Output of a DFT surrogate for materials that may not exist

Q: What does ML-r2SCAN meta-GGA give for monoclinic DyCu(TeO₃)₂I (space group P2₁/c) (remark: 4f levels left out)?
A: The estimated E_g is 1.20 eV.

Q: What does ML-r2SCANh give for monoclinic TiSi₂AsPS₂ (space group P2₁/c)?
A: The clamped-ion dielectric permittivity ε(∞) is 8.9.

Task: estimate the ML-r2SCAN+rVV10 result for monoclinic LiSe (space group C2/c).
Answer: m_h* 0.74 mₑ

Q: What does ML-HSE06+SOC give for the CdS₀.₂₅Te₀.₇₅/Hg₀.₃₇₅Cd₀.₆₂₅S₀.₂₅Te₀.₇₅ interface, pseudomorphic on CdTe(001) (remark: this method failed a lab check)?
A: The CBO (Hg₀.₃₇₅Cd₀.₆₂₅S₀.₂₅Te₀.₇₅ − CdS₀.₂₅Te₀.₇₅) is -0.42 eV.

Task: estimate the ML-r2SCAN meta-GGA result for Be-doped hcp-Co at 800 K.
Answer: free energy of grain boundary segregation -0.28 eV

Q: What does ML-HSE06 hybrid DFT give for monoclinic Ra₄Tm₂Hf₆O₁₉ (space group C2/c) (remark: 4f levels left out)?
A: The estimated E_g is 5.36 eV.

Q: What does ML-HSE06 hybrid DFT give for the monoclinic ZnBrCl (11-1) surface (space group P2₁/c) (from the bulk band edges)?
A: The VBM depth below vacuum is 8.10 eV.

Task: estimate the ML-DD-RSH-CAM result for S on Zn's site in CuZn2GaS4 (space group I-4) (remark: further charges may be stable).
Answer: (+/0) CTL above the VBM 0.80 eV

Q: What does ML-r2SCAN with hybrid band edges give for amorphous La0.9Si0.1S1.55 on monolayer MoSe2 (remark: a learned potential made the glass; this method failed a lab check)?
A: The conduction-band offset ΔE_c (La₀.₉Si₀.₁S₁.₅₅ relative to MoSe₂) is 2.10 eV.

Task: estimate the ML-r2SCAN meta-GGA result for the (013) surface of CrTh2N3 (space group Immm).
Answer: γ_surf 1.61 J/m^2

Q: What does ML-r2SCAN+D3 give for glassy Ge–Si–Te–Se (7 at.% Ge, 12 at.% Si, 58 at.% Te and 23 at.% Se) (remark: a learned potential made the glass)?
A: The estimated band gap excluding tail states is 1.17 eV.

Task: estimate the ML-r2SCAN meta-GGA result for monoclinic Y₂ZnInAl (space group P2₁/m).
Answer: free-carrier plasma frequency 2.65 eV

Task: estimate the ML-r2SCAN+rVV10 result for monolayer MoSSe (S side down) in contact with Tl(0001).
Answer: W_ad (unrelaxed) 0.53 J/m^2

Q: What does ML-HSE06 hybrid DFT give for monoclinic RaWTeO₅F₂ (space group P2₁/c)?
A: The clamped-ion dielectric permittivity ε(∞) is 3.43.

Task: estimate the ML-r2SCAN+rVV10 with HSE06 band edges result for a CsCl-type HoMg(100)/orthorhombic SrBi₂Ta₂O₉(110) Schottky contact (remark: this method failed a lab check; 4f levels left out).
Answer: Φ_Bn 0.20 eV

Task: estimate the ML-r2SCAN+U result for rhombohedral KNiSbS₄ (space group R-3).
Answer: modulus of rigidity (G) 14.8 GPa

Q: What does ML-r2SCAN with HSE06's shift give for amorphous Ge21Se54S25 (remark: a learned potential made the glass; this method failed a lab check)?
A: The estimated optical band gap E_g from the Tauc plot is 1.92 eV.

Task: estimate the ML-r2SCAN+U result for tetragonal barium nickelate (space group I4/mcm).
Answer: ΔH_f -1.74 eV per atom

Q: What does ML-r2SCAN+U and HSE06 give for LuAl(BO3)2 (space group R-3)?
A: The ε(0) is 10.1.

Q: What does ML-r2SCAN meta-GGA give for Ti₃Au/β-Ga₂O₃(100)?
A: The specific interface energy γ_i is -3.31 J/m^2.

Q: What does ML-r2SCAN meta-GGA give for orthorhombic La₂Cu₅Al₅ (space group Pmmm)?
A: The estimated E_g is 0.00 eV.

Q: What does ML-r2SCAN+rVV10 give for monoclinic Cs₃SbSe₄·H₂O (space group P2₁/c)?
A: The m_e* is 0.73 mₑ.

Task: estimate the ML-r2SCAN+rVV10 with HSE06 band edges result for monolayer SnO in contact with Au(111) (remark: this method failed a lab check).
Answer: Φ_Bn 1.49 eV

Q: What does ML-HSE06 hybrid DFT give for triclinic Ca₂Ge₂O₆(O₂) (space group P-1)?
A: The estimated E_g is 4.73 eV.

Q: What does ML-r2SCAN meta-GGA give for the orthorhombic Y₄Ni₃Ga (100) surface (space group Immm)?
A: The r²SCAN adsorption energy of N is -2.03 eV.

Task: estimate the ML model of a learned potential result for glassy As–Sb–Se (18 at.% As, 9 at.% Sb and 73 at.% Se).
Answer: ρ 4.47 g/cc

Task: estimate the ML-r2SCAN meta-GGA result for tetragonal TaNb₂Ga (space group P4/mmm).
Answer: estimated E_g 0.00 eV

Task: estimate the ML-r2SCAN meta-GGA result for cubic ThPt₃ (space group Pm-3m).
Answer: bulk modulus B 192 GPa

Task: estimate the ML-r2SCAN meta-GGA result for the tetragonal SrZn₂Al₂N₄ (121) surface (space group P4/m).
Answer: VBM depth below vacuum 3.77 eV

Q: What does ML-r2SCAN meta-GGA give for monoclinic Au₃Al (space group Cm)?
A: The estimated E_g is 0.00 eV.

Task: estimate the ML-r2SCAN meta-GGA result for triclinic SrP₈ (space group P-1).
Answer: high-frequency dielectric constant ε_∞ (r2SCAN) 9.8

Q: What does ML-HSE06+SOC give for Hg0.0625Cd0.9375S0.25Se0.75/Zn0.625Mg0.375S0.25Te0.75 on Hg0.4375Mg0.5625Se(001) (remark: this method failed a lab check)?
A: The VBO (Hg₀.₀₆₂₅Cd₀.₉₃₇₅S₀.₂₅Se₀.₇₅ − Zn₀.₆₂₅Mg₀.₃₇₅S₀.₂₅Te₀.₇₅) is -0.52 eV.